According to ML-r2SCAN+rVV10, K$_{5}$AsSe$_{8}$ in I-4 has an electron band mass of 1.18 m0.
At the ML-DFT-r2SCAN level, Cu$_{2}$Ga$_{2}$Te$_{3}$S in C2 shows an electron band mass of 0.123 m0.
At the ML-r2SCAN+rVV10 level, C$_{10}$H$_{8}$MnN$_{14}$ in P-1 shows an electron band mass of 7.3 m0.
According to ML-r2SCAN+rVV10, Sc2TeI4 in C2/m has an electron band mass of 1.20 m0.
According to ML-DFT-r2SCAN, Mg3Zn11SiPd3O22 in R-3c has an electron band mass of 1.27 m0.
At the ML-r2SCAN+rVV10 level, Bi$_{2}$OS$_{2}$ in Ibam shows an electron band mass of 0.36 m0.
At the ML-DFT-r2SCAN level, KVP$_{2}$S$_{6}$ in I4$_{1}$md shows an electron band mass of 11.9 m0.
At the ML-r2SCAN+rVV10 level, Cs$_{2}$Ag$_{2}$PaS$_{4}$ in C2/m shows an electron band mass of 3.3 m0.